ML estimates for possibly hypothetical materials.

Calculations on the point defect Cr(Mg) in Mg2TeSe [Cm] (under the most favorable growth conditions for the defect) with ML-r2SCAN+rVV10 with HSE06 band edges (remark: further charges may be stable) yield a formation energy at the VBM for charge state +2 of 0.27 eV.

With ML-r2SCAN with HSE06 band edges, we obtain for the point defect Mg(Lu) in LuYAl2O6 [Ibca] (under the most favorable growth conditions for the defect) (remark: further charges may be stable) a formation energy at the VBM for charge state +2 of 1.40 eV.

With ML-r2SCAN with HSE06 band edges, we obtain for O vacancy in Tc2(TiO3)3 [I213] (in the growth that favours it most) (remark: further charges may be stable) a formation energy at the VBM for charge state +2 of -0.49 eV.

With ML-r2SCAN with HSE06 band edges, we obtain for the point defect S(Sb) in HgSb2S [R3m] (under the most favorable growth conditions for the defect) (remark: further charges may be stable) a formation energy at the VBM for charge state +2 of 1.37 eV.

With ML-r2SCAN with HSE06 band edges, we obtain for Li on Zn's site in ZnSiP2 [I-42d] (in the growth that favours it most) (remark: further charges may be stable) a formation energy at the VBM for charge state +2 of 1.82 eV.

With ML-r2SCAN with HSE06 band edges, we obtain for As on O's site in ThHfO4 [C2/c] (in the growth that favours it most) (remark: further charges may be stable) a formation energy at the VBM for charge state +2 of -2.04 eV.

With ML-r2SCAN with HSE06 band edges, we obtain for the point defect N(S) in Ag2HgGeS4 [I-4] (under the most favorable growth conditions for the defect) (remark: further charges may be stable) a formation energy at the VBM for charge state +2 of 3.51 eV.

Calculations on As on Zn's site in ZnSiAs2 [Pna21] (in the growth that favours it most) with ML-r2SCAN with HSE06 band edges (remark: further charges may be stable) yield a formation energy at the VBM for charge state +2 of 1.14 eV.